La$_{12}$SnGe$_4$S$_{28}$ (P1) / ML-GW (G₀W₀@HSE06) / predicted band gap 3.25 eV
In$_5$As$_3$Se$_3$ (Cm), temperature: 300 / ML-r²SCAN+rVV10 / direction-averaged phonon thermal conductivity of the isotopically pure crystal at 300 K from the Boltzmann transport equation with r2SCAN 4.7 W/m·K
La$_4$Y$_6$Mg$_3$Zr$_5$Al$_2$ (Fmm2) / ML-r2SCAN / shear modulus G 26.6 GPa
RaYCuTe2Ge (Cmcm) / ML-HSE06 / electronic dielectric constant 9.8
I4/mmm SrO2(001) on Pbca HfO2(001), fit 2 / ML-r²SCAN+rVV10 with HSE06 band edges / barrier height for holes going from SrO$_2$ to HfO$_2$ 1.08 eV
WZnB (Cmcm), (010) surface / ML-BEEF-vdW, on RPBE's structures / BEEF-vdW adsorption energy of CO -0.84 eV
Sr$_3$(BO$_3$)$_2$ (R-3c), B vacancy / ML-r²SCAN with HSE06 band edges (remark: further charges may be stable) / (0/+) donor level above the valence band 1.76 eV
Na$_3$Mg$_3$Y$_6$Ta$_2$N$_{14}$ (R3) / ML-PBEsol / ΔH$_f$ -1.12 eV/atom
Pm-3m YMg(110) on C2/c Ba2ZnO3(001) / ML-r²SCAN+rVV10 with HSE06 band edges (remark: this method failed a lab check) / E$_c$ − E$_F$ at the interface 0.48 eV
ZnGa$_2$O$_4$(100)/Ge(110), coincidence cell 4 / ML-r²SCAN+rVV10 (remark: this method failed a lab check) / work of separation W$_{sep}$ 1.86 J/m^2
CuInS$_2$(110)/NiF$_2$(100) / ML-r²SCAN+rVV10 (remark: this method failed a lab check) / work of separation W$_{sep}$ 0.66 J/m^2
cubic ZrP(111) / ML-RPBE / DFT (RPBE) adsorption energy for H* -0.82 eV
a-Al$_2$O$_3$ with a crystalline TaWN$_2$ overlayer / ML-r2SCAN (remark: a learned potential made the glass; this method failed a lab check) / effective workfunction Φ$_{eff}$ 4.83 eV
V12As3PSe12 (P-6m2) / ML-r2SCAN / intraband plasma frequency 0.96 eV
La$_2$Fe$_5$Si$_4$ (Fmmm) / ML-r2SCAN / intraband plasma frequency 1.69 eV
Fe(110) on a TiO2-terminated SrTiO$_3$(001) substrate / ML-r²SCAN+rVV10 with HSE06 band edges / E$_c$ − E$_F$ at the interface 0.23 eV
NaInSi2P4 (I-4), Zn on Si's site / an ML model of the study of a defect (r²SCAN, against HSE06's band edges) (remark: further charges may be stable) / ΔE$_f$ of the defect at midgap under optimal growth conditions for its formation 1.38 eV
TlSn$_2$Br$_5$ (I4/mcm) / ML-HSE06 / electronic dielectric constant 5.46
Pb6O4(BO3)(NO3) (Pmmn), O migration by the vacancy mechanism, charge: -2, path: the easiest / ML-r²SCAN on a learned potential's paths / migration energy barrier 0.60 eV
ZnCu$_2$AgIrRu (C2/m) / ML-r2SCAN / shear modulus G 63 GPa
stack of two MoZnTeO$_6$ monolayers / ML-r²SCAN+rVV10 (remark: this method failed a lab check) / ideal work of separation 0.539 J/m^2
Na(110) on top of FeAs$_2$(101) / ML-r²SCAN+rVV10 with HSE06 band edges (remark: this method failed a lab check) / E$_c$ − E$_F$ at the interface 0.84 eV
AcRhAs$_3$(10-1) (C2/m) / ML-r2SCAN / WF 4.04 eV
HgCd$_2$S$_3$ (Cc), substitutional N on the S site / an ML model of the study of a defect (r²SCAN+rVV10, against HSE06's band edges) (remark: further charges may be stable) / ΔE$_f$ of the defect at midgap under optimal growth conditions for its formation 4.07 eV